| Crystal | Space group | Method | Energy offset ΔE to the next same-spin valence band [eV] |
|---|---|---|---|
| Na4RuSbO6 | C2 | ML-DFT (r2SCAN) | 0.069 |